Q: What does ML-r2SCANh give for Ni12TiGe5O24 in P1?
A: The volume is 10.05 Å³ per atom.

Task: estimate the ML-r2SCAN+rVV10 and r2SCAN result for CsPrSe2 in R-3m, No. 166.
Answer: hole polaron mass 1.14 m_e

Task: estimate the ML-r2SCAN shifted to the HSE06 gap+SOC result for AsBiCa3 in Pmmn, No. 59.
Answer: birefringence at long wavelengths 0.134

Q: What does ML-r2SCAN meta-GGA give for GaNb4Si in P4/mcc, No. 124?
A: The permittivity at 633 nm (ε1) is 3.2.

Q: What does ML-r2SCAN meta-GGA give for Co4CuFeS4Se4 in F-43m, No. 216?
A: The Poisson ratio is 0.287.

Q: What does ML-r2SCAN meta-GGA give for Cu4Ti5Zr in P4/mmm, No. 123?
A: The interband ε2 (1.25 eV) is 29.7.

Q: What does ML-r2SCAN meta-GGA give for Al22BaPt2Sc in Imm2, No. 44?
A: The plasmonic quality −ε1/ε2 at 633 nm is 0.64.

Task: estimate the ML-r2SCAN+U result for CaYV2O6 in P21.
Answer: Curie Weiss temperature 94 K

Task: estimate the ML-r2SCAN+U result for Mn2O6Ru in P-31m, No. 162.
Answer: magnetisation 0.456 T

Q: What does ML-r2SCAN meta-GGA give for Co2InRh6 in P-6, No. 174?
A: The reflectance (550 nm) is 69.9 %.

Task: estimate the ML-r2SCAN meta-GGA result for CdN3O6Tl in R3, No. 146.
Answer: largest shear d 10.4 pC/N

Task: estimate the ML-r2SCAN+rVV10 result for Ge3SbS6 in P21/m.
Answer: elastic constant (C44) 14.1 GPa